Predictions of a model fitted to DFT for materials that may not exist (not simulated directly)

Crystal	Theory	Electron barrier [eV]
Pt3Sn(111)–HfO2(111) (baddeleyite type) interface	ML-r2SCAN+rVV10 with HSE06 band edges	2.32
Pt3Sn(111)–valentinite-structured Sb2O3(100) interface	ML-r2SCAN+rVV10 with HSE06 band edges	1.50
K(110)–ilmenite-structured ZnTiO3(0001) interface	ML-r2SCAN+rVV10 with HSE06 band edges	0.74
Os(0001)–scheelite-structured SrMoO4(112) interface	ML-r2SCAN+rVV10 with HSE06 band edges	1.23
Bi(0001)–lithium metasilicate-structured Li2SiO3(100) interface	ML-r2SCAN+rVV10 with HSE06 band edges	4.09
CuZn(110)–K2NiF4-structured Sr2TiO4(001) interface	ML-r2SCAN+rVV10 with HSE06 band edges	0.90
Sc(0001)–A-type sesquioxide-structured La2O3(0001) interface	ML-r2SCAN+rVV10 with HSE06 band edges	0.76
TiAl(101) on YF3(111) (β-YF3 structure)	ML-r2SCAN+rVV10 with HSE06 band edges	3.29